Machine-learning estimates, not calculations

Compound  Symmetry  Case  Method  Result
BAs  F-43m  Cd migration by the vacancy mechanism, zinc-blende, on B's site, paired with a vacancy of B, charge -2  ML-predicted r2SCAN  kinetic barrier to long-range diffusion 3.83 eV
LaAlO3  -  mobile interstitial Br in charge state -1, rhombohedral  ML-predicted HSE06  migration barrier 1.25 eV